{"formula": "Be3Cu2F10", "sg": "P42/mnm", "xc": "ML-r²SCAN", "ΔEf [eV per atom]": -2.82}
{"formula": "In0.25Al0.625Ga0.125Sb/InxGa1−xSb (x = 0.0625) heterojunction, coherently strained to (001)-oriented In0.6875Al0.3125As", "xc": "ML-HSE06 + spin-orbit coupling", "remark": "this method failed a lab check", "valence band lineup (first layer measured from the second layer) [eV]": -0.22}
{"formula": "FrFeS2", "sg": "P21/c", "xc": "ML-r²SCAN+rVV10", "remark": "without LO-TO splitting", "highest optical phonon frequency at Γ [cm^-1]": 390}
{"formula": "Ni5Ga3 on aluminum nitride (000-1)", "xc": "ML-r²SCAN", "interfacial energy γ [J/m²]": 2.12}
{"formula": "amorphous As61Se39", "xc": "ML-r²SCAN+D3", "remark": "a learned potential made the glass", "estimated bandgap energy with band tails omitted [eV]": 1.51}
{"formula": "Rb3TaSe4", "sg": "Pnma, #62", "case": "temp. 300 K", "xc": "ML-r²SCAN+rVV10", "isotope-pure lattice thermal conductivity (LTC) [W/m-K]": 0.294}
{"formula": "BaPd2SnSb(001) surface", "sg": "P21/m, #11", "xc": "ML-r²SCAN", "ΔE_ads(H2O) at the r²SCAN level [eV]": -0.77}
{"formula": "TiO2 (titanium dioxide)", "sg": "C2/c, #15", "case": "H_O defect, Δμ at the growth limit of lowest defect ΔHf", "xc": "ML-r²SCAN with HSE06 band edges", "remark": "further charges may be stable", "defect formation energy with EF halfway between the VBM and CBM [eV]": 0.05}